Estimated by a model fitted to DFT

MgO2H2(0001) deposited on Na3Sb(10-10) by surrogate r2SCAN+rVV10 → work of separation 0.39 J/m²
WC(11-20) deposited on SrS(100) by surrogate r2SCAN+rVV10 (remark: this method failed a lab check: work of separation) → work of separation 1.21 J/m²
NiAl(110)/C54-structured TiSi2(010) by surrogate r2SCAN+rVV10 (remark: this method has passed no lab check, and failed one on pairs that react) → work of separation 2.83 J/m²
Fd-3m LaRu2(100) on Fm-3m HoN(100) by surrogate r2SCAN+rVV10 (remark: this method failed a lab check: work of separation) → work of separation 2.14 J/m²
Cu3TaS4(110) deposited on GaSb(110) by surrogate r2SCAN+rVV10 → work of separation 0.65 J/m²
CuZn(110)/MgCO3(10−14) by surrogate r2SCAN+rVV10 (remark: this method failed a lab check: a work of adhesion's change between two substrates) → work of separation 0.46 J/m²
Fd-3m Ti2C(110) on Pa-3 PtAs2(100) by surrogate r2SCAN+rVV10 (remark: this method failed a lab check: work of separation) → work of separation 3.93 J/m²
Pt(111)/corundum-structured In2O3(01−12) by surrogate r2SCAN+rVV10 (remark: this method failed a lab check: a work of adhesion's change between two substrates) → work of separation 1.76 J/m²
Pm-3m YPt3(100) on Fm-3m PbS(110) by surrogate r2SCAN+rVV10 (remark: this method failed a lab check: work of separation) → work of separation 1.84 J/m²
AlInP2(100) [zincblende (110)] deposited on Mg2Ge(111) by surrogate r2SCAN+rVV10 → work of separation 0.88 J/m²
Pnma PdGe(011) on Fm-3m VN(100) by surrogate r2SCAN+rVV10 → work of separation 1.41 J/m²
RuAl(111) deposited on TaTe2(20-1) by surrogate r2SCAN+rVV10 → work of separation 1.92 J/m²
Ti6Ge5(110) deposited on TiN(100) by surrogate r2SCAN+rVV10 → work of separation 1.85 J/m²
SrCaSi(100) deposited on RuP2(001) by surrogate r2SCAN+rVV10 → work of separation 2 J/m²
Cmcm NbB(010) on F-43m ScPtSb(110) by surrogate r2SCAN+rVV10 (remark: this method failed a lab check: work of separation) → work of separation 3 J/m²
Sn(100) deposited on MnO2(110) by surrogate r2SCAN+rVV10 (remark: this method failed a lab check: work of separation) → work of separation 1.49 J/m²
P63/mmc Ru(10-10) on Fm-3m ZrC(100) by surrogate r2SCAN+rVV10 → work of separation 3.29 J/m²
Mg(0001) on ZrC(110) (rock salt structure) by surrogate r2SCAN+rVV10 (remark: this method has passed no lab check, and failed one on pairs that react) → work of separation 2.72 J/m²
Ti5Te4(110) deposited on PdCu3(100) by surrogate r2SCAN+rVV10 → work of separation 1.75 J/m²
HfMo2(111) deposited on HfIr3(111) by surrogate r2SCAN+rVV10 → work of separation 5.87 J/m²
Ru(10-11) deposited on SrPd2(111) by surrogate r2SCAN+rVV10 → work of separation 2.86 J/m²
Ag(111) deposited on HgIn(01-12) by surrogate r2SCAN+rVV10 → work of separation 1.53 J/m²
cubic CdSe(110) deposited on PbS(110) by surrogate r2SCAN+rVV10 → work of separation 0.87 J/m²
YCuS2(001) deposited on Dy2O2Te(101) by surrogate r2SCAN+rVV10 → work of separation 0.82 J/m²